Predictions of a model fitted to DFT for materials that may not exist

With ML-HSE06 + SOC, we obtain for the AlxGa1−xSb (x = 0.75)/Hg0.5Zn0.25Mg0.25Se interface, coherently strained to (110)-oriented MgS0.3125Te0.6875 (remark: this method failed a lab check) a hole barrier from the first layer into the second of 0.96 eV.
With ML-r²SCAN+rVV10, we obtain for monolayer ZrS3 on AuAl2(111) a unrelaxed work of separation of 1.83 J/m².
Calculations on a-Se87Te13 with ML-r²SCAN+D3 (remark: a learned potential made the glass) yield a formation energy of 0.09 eV/atom.
Calculations on a dilute Al solute in Ir in P63/mmc with ML-r2SCAN meta-GGA yield a heat of solution from its element of -1.66 eV.